# Learned estimates of DFT results for possibly hypothetical materials (not calculations)

ML-r²SCAN+rVV10 run on (001) Y₂Se₃ surface [Pnma], from the bulk band edges finished: ionization energy = 4.87 eV
ML-r²SCAN with HSE06's shift run on a-GeTeSe (atomic ratio Ge:Te:Se = 26:41:33) (remark: a learned potential made the glass; this method failed a lab check) finished: estimated Tauc gap = 0.90 eV
ML-r2SCAN meta-GGA run on ordered Sn₀.₅Ge₁.₅O₃ [R3] finished: shear modulus = 22.0 GPa
ML-r2SCAN meta-GGA run on Sc₆SiSe₅ [C2/m] finished: estimated band gap = 0.00 eV
ML-r2SCAN meta-GGA run on a-SiSeS (atomic ratio Si:Se:S = 38:22:40) (remark: a learned potential made the glass) finished: static dielectric constant = 5.36
ML-r²SCAN+rVV10 run on cubic titanium nitride (100) on top of rhombohedral silver indium oxide (011̄2) (remark: this method failed a lab check) finished: work of separation = 1.56 J/m²
ML-r2SCAN meta-GGA run on (010) MnW₄Si₂ surface [Cmme] finished: surface energy = 2.51 J/m2
ML-r²SCAN with hybrid band edges run on a-La₀.₆Si₀.₄O₁.₇–germanium interface (remark: a learned potential made the glass; this method failed a lab check) finished: electron barrier = 3.38 eV
ML-r²SCAN+rVV10 with HSE06 band edges run on iridium ditelluride contact to 1L MoSSe (Se side down) (remark: this method failed a lab check) finished: electron barrier = 1.16 eV
ML-r²SCAN+rVV10 with HSE06 band edges run on Sb₂Se₃ [C2/m], Si replacing Sb, under the most favorable growth conditions for the defect (remark: further charges may be stable) finished: formation energy with Fermi level in mid gap = 0.87 eV
ML-HSE06 + spin-orbit coupling run on indium phosphide/Al₀.₅Ga₀.₅As₀.₁₂₅Sb₀.₈₇₅ heterojunction on InAs₀.₁₈₇₅P₀.₈₁₂₅(001) (remark: this method failed a lab check) finished: hole barrier from the first layer into the second = -0.93 eV
an ML model of a dielectric-dependent hybrid + spin-orbit coupling run on NaSbO3/SrSnO3 on La0.5Bi0.5In0.5Lu0.5O3(001) (remark: this method failed a lab check) finished: hole barrier from the first layer into the second = 0.17 eV
ML-r2SCAN meta-GGA run on (001) Si₆GeAs₆Se₁₁ surface [P2₁], from the bulk band edges finished: ionization energy = 5.51 eV
ML-r²SCAN+rVV10 run on InRhNiSr [Pmma] finished: bulk modulus = 68 GPa
ML-r2SCAN meta-GGA run on SnK₄As₂F₁₄ [P1̄] finished: formation energy = -2.74 eV/atom
ML-r²SCAN+rVV10 run on ZrYLiON₂ [P3m1] finished: mean electron effective mass = 0.80 m_e
ML-r²SCAN+rVV10 run on zirconium silicon sulfide contact to 1L h-BN finished: unrelaxed work of separation = 0.28 J/m²
ML-r2SCAN meta-GGA run on TaAlZn₂O₆ [R3̄m] finished: formation energy = -2.45 eV/atom
ML-r2SCAN meta-GGA run on (112) Pt₉Mg₅ surface [P4/mmm] finished: surface energy = 1.63 J/m2
ML-r2SCAN meta-GGA run on SrCaPt [Pnma] finished: plasma frequency = 2.45 eV
ML-HSE06 + spin-orbit coupling run on Hg₀.₅₆₂₅Cd₀.₄₃₇₅S/Hg₀.₆₈₇₅Cd₀.₃₁₂₅Se heterojunction on Hg₀.₂₅Mg₀.₇₅Se(001) (remark: this method failed a lab check) finished: electron barrier from the first layer into the second = -0.30 eV
ML-r2SCAN meta-GGA run on In₁₀MgSe₁₀S₆ [C2/m] finished: electronic permittivity by r2SCAN = 8.1
ML-r2SCAN meta-GGA run on Rh₉Ir₉V₄Al₂ [P4/mmm] finished: formation energy = -0.50 eV/atom
ML-r²SCAN+U+rVV10 run on In₆V₃Ir [R3] finished: estimated band gap = 0.00 eV
ML-HSE06 + spin-orbit coupling run on Si₀.₉₆₈₇₅Ge₀.₀₃₁₂₅/Si₀.₁₅₆₂₅Ge₀.₈₄₃₇₅ heterojunction on In₀.₁₂₅Ga₀.₈₇₅As(001) (remark: this method failed a lab check) finished: hole barrier from the first layer into the second = -0.42 eV
ML-DFT-LDA run on Cr₃K₂Te₆ [C2/m] finished: formation energy = -0.39 eV/atom
ML-r²SCAN+rVV10 with HSE06 band edges run on monoclinic lutetium pyrosilicate (110) with a rhombohedral nickel(II) sulfide (112̄0) overlayer (remark: this method failed a lab check) finished: electron barrier = 3.41 eV
ML-r2SCAN meta-GGA run on HgTh [Pm3̄m] finished: shear modulus = 25.1 GPa
ML-r2SCAN meta-GGA run on GaInPd₂Ba [P4/nmm] finished: formation energy = -0.69 eV/atom
ML-r2SCAN meta-GGA run on ScLi₄O₂ [R3̄m] finished: formation energy = -1.75 eV/atom
ML-r2SCAN meta-GGA run on (022̄1) FeW₅B₁₈ surface [P3m1] finished: surface energy = 2.85 J/m2
ML-r²SCAN+rVV10 with HSE06 band edges run on cubic rubidium fluoride (100)/rhombohedral cadmium chloride (0001) heterointerface finished: valence offset (film less substrate) = 1.47 eV